crystal & functional & remark & work of separation [J m⁻²] \\
\hline
P63/mmc Be(0001) on Pnma NiGe(001) & ML-r2SCAN+rVV10 & this method failed a lab check & 2.32 \\
rhombohedral Ga$_{2}$O$_{3}$(10$\bar{1}$1) on top of tetragonal InGaP$_{2}$(100) [zincblende (110)], fit 2 & ML-r2SCAN+rVV10 & this method failed a lab check & 1.11 \\
cubic TiN(100) on top of β-Co(100) & ML-r2SCAN+rVV10 & this method failed a lab check & 2.51 \\
hexagonal NbN(10$\bar{1}$0) on top of tetragonal LaCuOSe(102) & ML-r2SCAN+rVV10 & this method failed a lab check & 1.07 \\
MAX-phase Ti$_{2}$GaN(0001) on top of rhombohedral LaAlO$_{3}$(0001) & ML-r2SCAN+rVV10 & this method failed a lab check & 1.97 \\
cubic PrB$_{6}$(111) on top of rhombohedral Ba$_{2}$NF(0001) & ML-r2SCAN+rVV10 & this method failed a lab check & 0.75 \\
Pnnm Pd2B(101) on R-3m AgInO2(01-12) & ML-r2SCAN+rVV10 & this method failed a lab check & 1.66 \\
hexagonal MoTe$_{2}$(0001) on top of hexagonal LiPd(10$\bar{1}$1) & ML-r2SCAN+rVV10 & this method failed a lab check & 1.03 \\
rhombohedral Ba$_{3}$W$_{2}$O$_{9}$(01$\bar{1}$2) on top of cubic ZnS(111)A & ML-r2SCAN+rVV10 & this method failed a lab check & 0.72 \\
cubic FeRh(111) on top of B2 YbIn(110) & ML-r2SCAN+rVV10 & this method failed a lab check & 3.25 \\
trigonal HfTe$_{2}$(0001) on top of cubic NiSi(111) & ML-r2SCAN+rVV10 & this method failed a lab check & 0.88 \\
F-43m ZrCoBi(110) on P-4m2 AlInP2(001) [zincblende (100)] & ML-r2SCAN+rVV10 & this method failed a lab check & 1.68 \\
rhombohedral CuRhO$_{2}$(10$\bar{1}$4) on top of rhombohedral BaGeF$_{6}$(01$\bar{1}$2) & ML-r2SCAN+rVV10 & this method failed a lab check & 0.71 \\
SiO$_{2}$(001) [P4$_{1}$2$_{1}$2] on top of tetragonal TlSe(100) & ML-r2SCAN+rVV10 & this method failed a lab check & 1.26 \\
monoclinic Cu$_{2}$SnS$_{3}$(010) on top of cubic BaTe(100) & ML-r2SCAN+rVV10 & this method failed a lab check & 0.49 \\
R-3 Mo3Te4(01-12) on F-43m BN(110) & ML-r2SCAN+rVV10 & this method failed a lab check & 0.33 \\
body-centered cubic K(110) on top of D03-ordered Fe$_{3}$Al(110), fit 3 & ML-r2SCAN+rVV10 & this method failed a lab check & 1.06 \\
pyrochlore-type La$_{2}$Zr$_{2}$O$_{7}$(110) on top of cubic ScPdSb(110) & ML-r2SCAN+rVV10 & this method failed a lab check & 0.84 \\
tetragonal InGaSb$_{2}$(100) [zincblende (110)] on top of cubic InAs(110), fit 2 & ML-r2SCAN+rVV10 & this method failed a lab check & 1.18 \\
3R-CuCrO$_{2}$(1$\bar{1}$02) on top of tetragonal ScPO$_{4}$(110) & ML-r2SCAN+rVV10 & this method failed a lab check & 0.93 \\
inverse perovskite Ti$_{3}$InN(111) on top of monoclinic CoGe(100) & ML-r2SCAN+rVV10 & this method failed a lab check & 4.05 \\
cubic ZnSe(110) on top of half-Heusler NbFeSb(110) & ML-r2SCAN+rVV10 & this method failed a lab check & 1.81 \\
face-centered cubic Al(100) on top of cubic KBr(100) & ML-r2SCAN+rVV10 & this method failed a lab check & 0.25 \\
cubic RuAl(111) on top of NaMgSb(101) [P4/nmm] & ML-r2SCAN+rVV10 & this method failed a lab check & 2.15 \\